P6/mmm YSi2(11-20) on P-421m BaSe3(100); ML-r2SCAN+rVV10 (remark: this method failed a lab check); ideal work of separation 1.09 J/m^2
B1 NaI(100) deposited on FeB-type TiB(001); ML-r2SCAN+rVV10 (remark: this method failed a lab check); ideal work of separation 0.83 J/m^2
R-3c AlF3(10-14) on Fm-3m PrN(100), fit 2; ML-r2SCAN+rVV10 (remark: this method failed a lab check); ideal work of separation 0.75 J/m^2
cubic ScPt3(100) deposited on cubic CoSi2(110), lattice match 2; ML-r2SCAN+rVV10 (remark: this method failed a lab check); ideal work of separation 4.39 J/m^2
hexagonal NbN(10-10) deposited on cubic Cu3Au(110); ML-r2SCAN+rVV10 (remark: this method failed a lab check); ideal work of separation 2.11 J/m^2
pyroxene-type BiGaO3(001) deposited on cubic AlAs(110); ML-r2SCAN+rVV10 (remark: this method failed a lab check); ideal work of separation 1.34 J/m^2
ε-GaSe(0001) deposited on cubic LiCl(100); ML-r2SCAN+rVV10 (remark: this method failed a lab check); ideal work of separation 0.22 J/m^2
hexagonal Zr(10-11) deposited on orthorhombic SiSe2(110); ML-r2SCAN+rVV10 (remark: this method failed a lab check); ideal work of separation 2.22 J/m^2
cubic YZn(110) deposited on tetragonal SnO2(110), lattice match 3; ML-r2SCAN+rVV10 (remark: this method failed a lab check); ideal work of separation 3.11 J/m^2
P63/mmc Ti(10-11) on P63/m Ba4Ta2O9(10-10), fit 2; ML-r2SCAN+rVV10 (remark: this method failed a lab check); ideal work of separation 1.36 J/m^2
B2 TlCl(100) deposited on cubic CaF2(110); ML-r2SCAN+rVV10 (remark: this method failed a lab check); ideal work of separation 0.33 J/m^2
rhombohedral GeSb2Te4(0001) deposited on cubic NiAl(111); ML-r2SCAN+rVV10 (remark: this method failed a lab check); ideal work of separation 1.59 J/m^2
pyrite-type PtAs2(110) deposited on cubic GaAs(110); ML-r2SCAN+rVV10 (remark: this method failed a lab check); ideal work of separation 1.51 J/m^2
P31c Si3N4(10-10) on P-3m1 BaMg2Sb2(0001); ML-r2SCAN+rVV10 (remark: this method failed a lab check); ideal work of separation 1.98 J/m^2
cubic YMg(110) deposited on rhombohedral MoS2(0001); ML-r2SCAN+rVV10 (remark: this method failed a lab check); ideal work of separation 1.35 J/m^2
orthorhombic AlGaN2(010) [wurtzite (10-10)] deposited on monoclinic GdNbO4(110); ML-r2SCAN+rVV10 (remark: this method failed a lab check); ideal work of separation 1.49 J/m^2
monoclinic ZrSe3(001) deposited on tetragonal CuInSe2(110); ML-r2SCAN+rVV10 (remark: this method failed a lab check); ideal work of separation 0.27 J/m^2
NaCl-type HoAs(100) deposited on hexagonal ScB2(0001); ML-r2SCAN+rVV10 (remark: this method failed a lab check); ideal work of separation 2.32 J/m^2
thortveitite-type In2Si2O7(010) deposited on calcium ferrite-type SrIn2O4(001); ML-r2SCAN+rVV10 (remark: this method failed a lab check); ideal work of separation 1.72 J/m^2
orthorhombic Sr3Sn2O7(100) deposited on cubic AlP(110); ML-r2SCAN+rVV10 (remark: this method failed a lab check); ideal work of separation 0.92 J/m^2
Pm-3m ScPd3(100) on Pnma Cr3C2(101); ML-r2SCAN+rVV10 (remark: this method failed a lab check); ideal work of separation 3.83 J/m^2
cubic Xe(111) deposited on cubic SrTiO3(100); ML-r2SCAN+rVV10 (remark: this method failed a lab check); ideal work of separation 0.21 J/m^2
trigonal Tm2O2S(0001) deposited on hexagonal Tm(0001); ML-r2SCAN+rVV10 (remark: this method failed a lab check); ideal work of separation 2.07 J/m^2
P213 CoSi(100) on P3221 SiO2(10-11), fit 2; ML-r2SCAN+rVV10 (remark: this method failed a lab check); ideal work of separation 1.96 J/m^2
hexagonal InN(0001)B deposited on anosovite-type Ta3N5(001); ML-r2SCAN+rVV10 (remark: this method failed a lab check); ideal work of separation 2.50 J/m^2
Pm-3n Nb3Te(100) on R-3m YOF(0001); ML-r2SCAN+rVV10 (remark: this method failed a lab check); ideal work of separation 0.72 J/m^2
Amm2 BaTiO3(100) on F-43m ErAuSn(100); ML-r2SCAN+rVV10 (remark: this method failed a lab check); ideal work of separation 1.39 J/m^2
P-4m2 Ga2AsP(001) [zincblende (100)] on P63/mmc NiAs(10-10); ML-r2SCAN+rVV10 (remark: this method failed a lab check); ideal work of separation 1.26 J/m^2
tetragonal InBi(001) deposited on NaCl-type TbN(100); ML-r2SCAN+rVV10 (remark: this method failed a lab check); ideal work of separation 0.52 J/m^2
hexagonal TaSi2(0001) deposited on cubic Laves phase YNi2(111); ML-r2SCAN+rVV10 (remark: this method failed a lab check); ideal work of separation 3.84 J/m^2
cubic YPd3(110) deposited on C15 PrPt2(110); ML-r2SCAN+rVV10 (remark: this method failed a lab check); ideal work of separation 3.67 J/m^2
hexagonal YGa2(11-20) deposited on hexagonal PtSn(10-11); ML-r2SCAN+rVV10 (remark: this method failed a lab check); ideal work of separation 2.73 J/m^2